These calculated values have been blurred a little, so none is exact.

What does approximate HSE06 give for the (+/0) defect level above the top of the valence band of a pair made of a calcium atom occupying an aluminum lattice site and copper in an interstitial position in alpha-Al<sub>2</sub>O<sub>3</sub> (R-3c, #167)? about 3.62 eV.
Within the approximate r2SCAN approximation, the (0/-) defect level above the top of the valence band for a pair made of a lanthanum atom occupying a zirconium lattice site and a silicon atom occupying a zirconium lattice site in m-ZrO<sub>2</sub> takes the value about 0.27 eV.
With exchange and correlation described by approximate HSE06, the (+/0) defect level above the top of the valence band for a pair made of a scandium atom occupying a zirconium lattice site and hydrogen in an interstitial position in baddeleyite (ZrO<sub>2</sub>) is -0.15 eV.
If you need the (5+/3+) defect level above the top of the valence band for a pair made of a fluorine atom occupying an oxygen lattice site and a nitrogen atom occupying an oxygen lattice site in monoclinic ZrO<sub>2</sub> (P2<sub>1</sub>/c, #14) (remark: F_O–N_O(+5) may not be converged), approximate PBE0 gives 1.81 eV.
According to approximate HSE06, the (3+/2+) defect level above the top of the valence band for a pair made of a germanium atom occupying an aluminum lattice site and a lanthanum atom occupying an aluminum lattice site in corundum (Al<sub>2</sub>O<sub>3</sub>) equals about -0.35 eV.
Q: What is the approximate HSE06 (3+/2+) defect level above the top of the valence band for a pair made of a gallium atom occupying an aluminum lattice site and the nitrogen vacancy in w-AlN? A: about 0.70 eV.
Going by approximate r2SCAN, the (2-/3-) defect level above the top of the valence band for a pair made of a carbon atom occupying an arsenic lattice site and gallium on the arsenic site in zinc blende GaAs (F-43m, #216) should be 0.77 eV.
Next is a pair made of an aluminum atom occupying a lanthanum lattice site and the oxygen vacancy in hexagonal La<sub>2</sub>O<sub>3</sub>, where approximate r2SCAN puts the (+/0) defect level above the top of the valence band at about 3.50 eV.
[approximate HSE06] The (3+/2+) defect level above the top of the valence band for a pair made of a chlorine atom occupying a carbon lattice site and a phosphorus atom occupying a silicon lattice site in 4H-SiC is 0.68 eV.
The approximate r2SCAN data give the (-/3-) defect level above the top of the valence band for F on O's site next to Mg on Hf's site in HfO2 (Pca21) as 5.4 eV.
Density functional theory with approximate PBE0 puts the (2+/0) defect level above the top of the valence band for Hf on La's site next to Si on La's site in hexagonal La2O3 (P-3m1) (remark: the host may rearrange around Hf_La–Si_La(0)) at 5.31 eV.
